# ML estimates for known or invented materials (not simulated directly)

ML-r2SCAN+rVV10 run on HfBaN2 (space group No. 129) finished: shear modulus = 44.9 GPa
ML-DFT-r2SCAN run on Ni6CoB4 (11-20) (space group No. 164) finished: work function = 4.86 eV
ML-DFT-r2SCAN run on ZnRu3 (space group No. 139) finished: predicted band gap = 0.00 eV
ML-r2SCAN+rVV10 with HSE06 band edges run on ZrS2 monolayer/AuAl2(111) interface (remark: this method failed a lab check) finished: electron barrier = 0.36 eV
ML-DFT-r2SCAN run on Mo2B3 (space group Cmcm) finished: phonon-limited resistivity at 300 K = 21.8 μΩ cm
ML-r2SCAN+rVV10 with HSE06 band edges run on In(001) contact to Sr2GeSe4(010), coincidence cell 2 (remark: this method failed a lab check) finished: electron barrier = 0.92 eV
ML-r2SCAN+U+rVV10 run on ScCoTlCl6 (space group No. 5) finished: predicted band gap = 3.01 eV
ML-DFT-r2SCAN run on a-SiO2/a-HfO2 (oxide layer: 75% Sc + 25% Pm) (remark: a learned potential made the glass; this method failed a lab check; the HfO2 is largely crystalline) finished: threshold shift = -0.244 V
ML-DFT-r2SCAN run on Ba2BN2F (space group Pnma), neutral Ba vacancy, Ba-rich finished: formation energy = 5.90 eV
ML-DFT-r2SCAN run on K dissolved in Ta at 450 K finished: free energy of segregation to grain boundaries = -1.79 eV
ML-r2SCAN+rVV10 with HSE06 band edges run on PtSi(011) contact to As2Te3(100) (remark: this method failed a lab check) finished: electron barrier = 0.17 eV
ML-r2SCAN+rVV10 with HSE06 band edges run on Hg2SrSe2S (space group No. 36), Se(i) center (remark: further charges may be stable) finished: transition level above valence band (+1/0) = 0.46 eV